Properties predicted by machine learning for possibly hypothetical materials.

tetragonal praseodymium yttrium tungsten nitride Pr$_{2}$Y$_{2}$W$_{10}$N$_{15}$ (P4/mmm)
functional: ML-DFT (r2SCAN)
elastic stiffness C13: 127 GPa

orthorhombic LaZrTiPd$_{2}$ intermetallic (Immm)
functional: ML-DFT (r2SCAN)
elastic stiffness C13: 80 GPa

orthorhombic La2 Pd15 Si11 Zr3 (Cmcm)
functional: ML-DFT (r2SCAN)
elastic stiffness C13: 120 GPa

monoclinic calcium gallium vanadium oxide Ca$_{2}$GaVO$_{6}$ (P2$_{1}$/c)
functional: ML-DFT (r2SCAN)
elastic stiffness C13: 129 GPa

BaRu5Ga4 (P4/mmm)
functional: ML-DFT (r2SCAN)
elastic stiffness C13: 90 GPa

rhombohedral O24 Rb7 Se6 Ta1 (R-3)
functional: ML-DFT (r2SCAN)
elastic stiffness C13: 15 GPa

tetragonal BaIrZnIn$_{2}$ intermetallic (P4/mmm)
functional: ML-DFT (r2SCAN)
elastic stiffness C13: 21 GPa

tetragonal La$_{2}$AgSn$_{4}$Ga$_{3}$ intermetallic (P-4m2)
functional: ML-DFT (r2SCAN)
elastic stiffness C13: 49 GPa